A fitted model's guesses for possibly hypothetical materials

At the ML-r2SCAN+rVV10 level, amorphous Hf49Al26Ta25 oxide (remark: a learned potential made the glass) shows a formation energy per atom (E$_{form}$) of -3.42 eV/atom.
According to ML-r2SCAN+rVV10, Si$_{23.7}$Sr$_{9.3}$B$_{4.1}$O$_{62.9}$ glass (remark: a learned potential made the glass) has a formation energy per atom (E$_{form}$) of -3.03 eV/atom.
At the ML-r2SCAN+rVV10 level, B$_{32.8}$Bi$_{7.2}$O$_{60}$ glass (remark: a learned potential made the glass) shows a formation energy per atom (E$_{form}$) of -2.29 eV/atom.
At the ML-r2SCAN+rVV10 level, amorphous Hf41Sb29Si8Te22 (remark: a learned potential made the glass) shows a formation energy per atom (E$_{form}$) of -0.45 eV/atom.